Estimates, from a fitted model

Columns: ML-estimated energy gap [eV]; ML-estimated melting point [K]; ML-estimated thermal conductivity [W/mK]; ML-estimated linear expansion coefficient [10⁻⁶/K]; ML-estimated characteristic Debye temperature [kelvin]
Cs2SnI5.04Br0.96 is 1.35 720 0.372 40.4 101
EuCd0.96Hg0.04GeSe4 is 2.22 1200 0.97 12.0 190
SrGe2P2 is 1.17 1300 3.68 11.6 345
NdSeCl is 2.34 1500 1.38 15.3 255
ZnS0.89Se0.11 is 3.34 1800 7.6 7.4 332
Ru0.06Os0.94S2 is 1.91 1900 17.6 5.8 446
Sr2RhNb0.7Sb0.3O6 is 1.90 2100 2.45 9.6 423
Ga2SrGeSe6 is 2.31 1100 0.70 11.3 220
Tl1.92K0.08S is 1.17 730 0.56 25.6 105
K3La0.97Ce0.03V2O8 is 3.71 1500 1.77 19.0 317
CsPb0.59Sn0.41I3 is 1.36 790 0.280 29.9 113
hexagonal AlBi3TeO9 (P63, hexagonal) is 2.92 1300 1.38 8.1 316
MgPr2Cl2O3 is 5.28 1700 2.72 14.8 338
ZnS0.2O0.8 is 2.90 1900 11.1 5.8 394
RbTm2Cu3Se5 is 1.69 1400 1.03 15.8 219
Dy0.97Ce0.03CrO3 is 3.17 2700 4.03 8.6 528